Surrogate-model predictions

According to estimated r2SCAN+rVV10, C2/m Sr2Ru3O10(100) on Pnma NiGe(001) has an interface separation energy of 1.79 J m-2.